Provenance: each value below was estimated by a machine-learned model emulating the named method, and none was calculated or measured. Some random noise has been added.

At the surrogate r2SCAN+rVV10 level, the work of adhesion (energy per area to part the interface into relaxed surfaces, leaving the impurity where the energy is lower) for the Pd(001)-on-Pd-ended PdCoO2(0001) (delafossite structure) interface carrying Si at 0.82 monolayer coverage (remark: this method has passed no lab check, and failed one on pairs that react) is 5.5 J/m².
System: Pt(001) on Re-ended ReB2(0001) (rhenium diboride structure) with 6.9 atoms/nm² of Ti trapped beneath the film (remark: this method has passed no lab check, and failed one on pairs that react); functional: surrogate r2SCAN+rVV10; work of adhesion (energy per area to part the interface into relaxed surfaces, leaving the impurity where the energy is lower): about 5.03 J/m2.
In the surrogate r2SCAN description of the interface between Cu(001) and V2C(111) (ζ-Fe2N structure) containing O at a coverage of 0.86 ML (remark: not checked against measurements), the relaxed work of separation (cost per unit area of detaching the film, with the impurity on the more favourable face) is 1.2 J/m².
Surrogate r2SCAN work of separation for Pd(111) in contact with HfO2(111) (baddeleyite structure) across an interface containing F at 13.3 atoms per nm² (remark: not checked against measurements): 1.3 J/m².
The surrogate r2SCAN result for the relaxed work of separation (cost per unit area of detaching the film, with the impurity on the more favourable face) of Mo-ended Mo3Si(110) (A15 structure) coated with Hf(0001), with H at 5.0 atoms per nm² at the boundary (remark: not checked against measurements) is 3.7 J/m².
The surrogate r2SCAN value of the work of adhesion (energy per area to part the interface into relaxed surfaces, leaving the impurity where the energy is lower) for Ir(001) on lithium niobate-type LiTaO3(10-10) with 0.40 ML of B between them (remark: not checked against measurements) is about 1.4 J/m².
At the surrogate r2SCAN+rVV10 level, the relaxed separation work (lower of the values for leaving the impurity on the film or on the substrate) for an overlayer of Pt(001) on C54-type TiSi2(001) with 3.4e14 atoms/cm² of N at the buried interface (remark: this method has passed no lab check, and failed one on pairs that react) is about 4.6 J/m².
For RuO2(100) (rutile structure) coated with Au(111), with 1.0e15 atoms/cm² of Cl at the boundary (remark: not checked against measurements), the surrogate r2SCAN work of separation (relaxed, with the impurity staying on whichever surface gives the lower energy) is about 0.6 J/m².
The work of separation that surrogate r2SCAN assigns to Sb(0001) on rutile-type TiO2(110) with 9.4 Al atoms per square nanometre where the two meet (remark: not checked against measurements) is about 0.73 J/m2.
Surrogate r2SCAN+rVV10 | the Cu(111)/AlF3(01-12) (rhombohedral trifluoride structure) boundary decorated with a sheet density of 6.9e14 S atoms per cm² (remark: this method failed a lab check: a work of adhesion's change between two substrates) | relaxed adhesion energy (work per area to split the interface, minimized over which surface keeps the impurity) | 0.3 J/m2
In the case of TiN(001) on VB(111) (CrB structure) with F at an areal density of 5.7 nm^-2 where the two meet (remark: this method has passed no lab check, and failed one on pairs that react), the work of separation from surrogate r2SCAN+rVV10 is 1.1 J/m².
Applied to Cu(001) on TiSi-ended Mn5Si3-type Ti5Si3(10-11) with Cl at 4.1 atoms per nm² where the two meet (remark: not checked against measurements), surrogate r2SCAN gives the work of adhesion (energy per area to part the interface into relaxed surfaces, leaving the impurity where the energy is lower) as 0.87 J/m2.
If you need the interfacial work of separation (both surfaces relaxed, impurity retained by the one that binds it more strongly) for the Nb(110)-on-LiYF4(101) (scheelite structure) interface carrying 12.0 atoms/nm² of Al (remark: this method failed a lab check: a work of adhesion's change between two substrates), surrogate r2SCAN+rVV10 gives 0.91 J/m2.
For reference, the surrogate r2SCAN work of adhesion (energy per area to part the interface into relaxed surfaces, leaving the impurity where the energy is lower) for the CuZn(110)/N-ended tungsten carbide-type TaN(0001) stack with Al at an areal density of 14.1 nm^-2 between the layers (remark: not checked against measurements) is about 2.40 J/m².
The short answer is that the surrogate r2SCAN relaxed work of separation for the Cu(111)/IrO2(101) (rutile structure) interface after the addition of a sheet density of 4.1e14 C atoms per cm² (remark: not checked against measurements) is 1.5 J/m².
